Learned estimates of DFT results for known or invented materials (not simulated directly):

Formula, Theory, Remark, Electron barrier from the first layer into the second [eV]
In0.1875Al0.8125As0.1875Sb0.8125/GaAs1−xSbx (x = 0.8125) interface on GaSb(001), ML-HSE06 with spin–orbit coupling, this method failed a lab check, -0.7
In0.125Ga0.875Sb/In0.4375Ga0.5625As0.4375Sb0.5625 on In0.125Al0.875Sb(001), ML-HSE06 with spin–orbit coupling, this method failed a lab check, -0.4
AlxGa1−xN (x = 0.4375)/In0.0625Al0.75Ga0.1875N interface on Al0.5Ga0.5N(10−10), ML-HSE06 with spin–orbit coupling, this method failed a lab check, 0.1
GaAs1−xPx (x = 0.0625)/GaAs1−xPx (x = 0.3125) interface on GaAs(110), ML-HSE06 with spin–orbit coupling, this method failed a lab check, 0.1
MgS1−xTex (x = 0.4375)/ZnS1−xTex (x = 0.6875) interface on ZnTe(001), ML-HSE06 with spin–orbit coupling, this method failed a lab check, -0.5
InAs1−xSbx (x = 0.1875)/In0.3125Al0.6875As0.8125P0.1875 interface on In0.5625Al0.4375As(001), ML-HSE06 with spin–orbit coupling, this method failed a lab check, 0.9
In0.125Ga0.875As0.8125P0.1875/In0.6875Ga0.3125As0.5625P0.4375 interface on InP(001), ML-HSE06 with spin–orbit coupling, this method failed a lab check, -0.1
In0.1875Al0.25Ga0.5625As/AlxGa1−xP (x = 0.1875) interface on GaP(001), ML-HSE06 with spin–orbit coupling, this method failed a lab check, 0.1